a-SiO2/a-HfO2 (oxide layer: 75% Sr + 25% Na) by ML-r²SCAN (remark: a learned potential made the glass; this method failed a lab check; the HfO2 is largely crystalline) → threshold shift -1.323 V
tetragonal Sr2ZrTiN4 (strontium zirconium titanium nitride) (P4/nmm, No. 129), (001) surface by ML-r²SCAN → ionization potential 2.73 eV